Lu diffusion via vacancies in bixbyite Lu2O3 (ion charge: 3, path: the easiest) was studied in ML-r2SCAN on a learned potential's paths, where its activation energy for migration equals 2.50 eV.

Cd diffusion via vacancies in CdSiO3 (No. 62) (ion charge: 2, path: the easiest) was studied in ML-HSE06 on a learned potential's paths, where its activation energy for migration equals 1.59 eV.

Fe migration by the interstitial mechanism in ZrFe12 (I4/mmm) (path: the easiest) was studied in ML-r2SCAN on a learned potential's paths, where its activation energy for migration equals 0.49 eV.

S diffusion via vacancies in La3Zr3Cu2AsS8 (No. 164) (path: the easiest) was studied in ML-r2SCAN on a learned potential's paths, where its activation energy for migration equals 1.60 eV.

S diffusion via vacancies in Ba2TaS6 (No. 12) (path: the easiest) was studied in ML-r2SCAN+rVV10 on a learned potential's paths, where its activation energy for migration equals 0.68 eV.

Interstitial Cl diffusion in Tb5O4(SO3)2Cl3 (No. 12) (ion charge: -1, path: the easiest) was studied in ML-HSE06 on a learned potential's paths, where its activation energy for migration equals 0.59 eV.

Interstitial Ba diffusion in BaCe3Se4 (No. 194) (path: the easiest) was studied in ML-r2SCAN+rVV10 on a learned potential's paths, where its activation energy for migration equals 0.58 eV.

Within ML-r2SCAN on a learned potential's paths, interstitial Tl diffusion in TlGaTe2 (No. 140) (ion charge: 1, path: the easiest) is found to have an activation energy for migration of 0.29 eV.